# Estimates from a network trained on simulations for known or invented materials

[ML-r2SCAN] rhombohedral AgAu31S16 [#166]: G = 8 GPa
[ML-r2SCAN] orthorhombic RhZrIr [#69], (133)-oriented surface: work function = 4.4 eV
[ML-r2SCAN+rVV10 with HSE06 band edges] monolayer WSe2 on V(110) (remark: this method failed a lab check): φ_Bn = 0.8 eV
[ML-r2SCAN] monoclinic UTi8AgPb8O27 [#8] (remark: without LO-TO splitting): highest Γ-point phonon frequency = 809 cm⁻¹
[ML-r2SCAN] stack with a mixed oxide of lutetium (50%) and thulium (50%) between amorphous SiO2 and amorphous HfO2 (remark: a learned potential made the glass; this method failed a lab check; the HfO2 is largely crystalline): gate threshold voltage shift = -0.24 V
[ML-r2SCAN] rhombohedral CaPd4ZnSi2 [#166]: intraband plasma frequency = 5.9 eV
[ML-r2SCAN+rVV10 with HSE06 band edges] P4/nmm BiOI(001) on P42/nmc ZrO2(001): hole barrier from BiOI into ZrO2 = 1.8 eV
[ML-HSE06 + spin-orbit coupling] ZnTe0.4375S0.5625/Ga0.6875In0.3125P grown on GaAs(001) (remark: this method failed a lab check): electron barrier from ZnS0.5625Te0.4375 into In0.3125Ga0.6875P = -0.2 eV
[ML-r2SCAN] a-Si23.7Mg15.2O58N3.1 (remark: a learned potential made the glass): static dielectric constant = 6.5
[ML-r2SCAN+rVV10] MgZn3Te4 [P-43m], neutral Mg vacancy, Mg-rich: ΔE_f = 3.7 eV
[ML-r2SCAN] tetragonal ZnSiN2 [#122]: ε_s = 9
[ML-r2SCAN+rVV10 with HSE06 band edges] P6422 TaSi2(10-11) on Ia-3 Dy2O3(110) (remark: this method failed a lab check; 4f levels left out): φ_Bn = 1.6 eV